1. AlHfNb2 (P21/m): ML-r²SCAN+rVV10 G-modulus 50 GPa
2. As3B4K6Nb3O24 (P-62m): ML-HSE06, on the structure from r²SCAN HSE06 electronic dielectric constant 2.97
3. Mn electrode on a-HfO2: ML-r2SCAN (remark: a learned potential made the glass) unrelaxed W_sep 2.91 J m⁻²
4. AgBiCa6H9I7 (Pmm2): ML-r2SCAN electronic contribution to the dielectric constant 4.55
5. interface of GaP with In0.25Al0.375Ga0.375As on InP(001): ML-HSE06 + spin-orbit coupling (remark: this method failed a lab check) valence band discontinuity ΔE_v (positive if higher in GaP) 0.08 eV
6. NaCl(001)/TiN(001) interface: ML-r²SCAN+rVV10 with HSE06 band edges electron barrier height 1.65 eV
7. As3Mg4Na (R-3m): ML-r²SCAN+rVV10 B_0 44.0 GPa
8. N2PoTi2(0001) surface (P63/mmc): ML-r2SCAN surface formation energy 0.21 J m⁻²
9. K9Si3B4P11 (R3c), interstitial Na, in the growth that favours it most: ML-r²SCAN+rVV10 with HSE06 band edges (remark: further charges may be stable) E_form (E_F at midgap) 0.75 eV
10. Pnma Ca3AsN(110) on P63/mmc BaAgSb(10-12): ML-r²SCAN+rVV10 (remark: this method failed a lab check) W_sep 0.98 J m⁻²
11. BiLiSr4Te3 (P-3m1): ML-r²SCAN+rVV10 (remark: without LO-TO splitting) maximum zone-center phonon frequency (no LO-TO splitting) 276 cm-1
12. La5PdIn2 (Pbam): ML-r2SCAN E_f -0.55 eV/atom
13. RuNbO4 (P21212): ML-r2SCAN E_f -2.09 eV/atom
14. Sc5SnV4 (P4/mmm): ML-r2SCAN Drude plasma energy ħΩ_p 2.11 eV
15. InFeNiH6Cl2 (P3): ML-r²SCAN+U+rVV10 effective mass of holes 2.93 m_e
16. c-BN(001)–TaMoN interface: ML-r²SCAN with HSE06 band edges (remark: this method failed a lab check) electron barrier height 3.43 eV